Estimates for ideal, clean interfaces

Formula & Theory & Remark & W_sep [J m-2] \\
\hline
MgPdF6(01-12) on top of CdP2(010) & ML-estimated r2SCAN+rVV10 & - & 1.5 \\
PdSb2(110) on top of K2Pt(110) & ML-estimated r2SCAN+rVV10 & this method failed a lab check: work of separation & 1.2 \\
Ni3Si(111) on top of VNi3(001) & ML-estimated r2SCAN+rVV10 & - & 4.9 \\
Fm-3m Ir(110) on P3121 Se(10-10) & ML-estimated r2SCAN+rVV10 & this method failed a lab check: work of separation & 2.9 \\